Estimates for ideal, clean interfaces

ML-r²SCAN+rVV10 gives Ag(111) on ZnF2(100) (rutile structure) (remark: this method has passed no lab check, and failed one on pairs that react) an ideal work of separation of 0.46 J m-2. ML-r²SCAN+rVV10 predicts that tetragonal PrOI(001) covered by orthorhombic Pd7Se4(010) (remark: this method failed a lab check: work of separation) has an ideal work of separation of 0.4 J m-2. ML-r²SCAN+rVV10 predicts that CrB-type NiB(110) covered by tetragonal Co2B(101) has an ideal work of separation of 4.32 J m-2. ML-r²SCAN+rVV10 gives tetragonal CoPt(100) covered by hexagonal SrPd5(0001) an ideal work of separation of 3.78 J m-2. ML-r²SCAN+rVV10 gives triclinic HfZrO4(110) [baddeleyite (110)] covered by body-centered tetragonal In(110) (remark: this method failed a lab check: work of separation) an ideal work of separation of 0.79 J m-2. ML-r²SCAN+rVV10 gives Pt(001) on ZrN(001) (rock salt structure) (remark: this method has passed no lab check, and failed one on pairs that react) an ideal work of separation of 3.96 J m-2. ML-r²SCAN+rVV10 gives cubic Mo3Ga(111) covered by cubic V3Ge(111) an ideal work of separation of 5.57 J m-2. ML-r²SCAN+rVV10 predicts that cubic Laves phase HfMo2(100) covered by rhombohedral Bi(0001) has an ideal work of separation of 2.3 J m-2. ML-r²SCAN+rVV10 gives Fm-3m TiN(100) on I4/mmm Pt2Si(112) an ideal work of separation of 1.81 J m-2. ML-r²SCAN+rVV10 predicts that NaCl-type LuN(100) covered by orthorhombic ZrGe2(010) (remark: this method failed a lab check: work of separation) has an ideal work of separation of 1.41 J m-2. ML-r²SCAN+rVV10 gives β′-TaRu(101) covered by tetragonal Ti4O5(100) an ideal work of separation of 3.16 J m-2. ML-r²SCAN+rVV10 predicts that orthorhombic CsCuO(010) covered by antiperovskite Ti3AlC(111) (remark: this method failed a lab check: work of separation) has an ideal work of separation of 0.76 J m-2.